compound  symmetry  theory  r²SCAN orientation-averaged coefficient of linear thermal expansion at 300 K [10⁻⁶/K]
trigonal LiAlP2Sc6  P-31c  ML-r2SCAN+rVV10, quasi-harmonic to first order  11.0